## Ag5Cu6 in C2/c
ML-r2SCAN meta-GGA results
average linear thermal expansion coefficient at 300 K: 18.5 ppm/K

## In2Sn3Se2 in R-3m
ML-r2SCAN+rVV10, quasi-harmonic to first order results
r2SCAN-calculated average linear thermal expansivity at T = 300 K: 16.6 ppm/K

## Ni2GeO4 in Fd-3m
ML-r2SCAN+U results
average linear thermal expansion coefficient at 300 K: 5.8 ppm/K

## CrY2Si in Amm2
ML-r2SCAN, quasi-harmonic to first order results
r2SCAN-calculated average linear thermal expansivity at T = 300 K: 10.6 ppm/K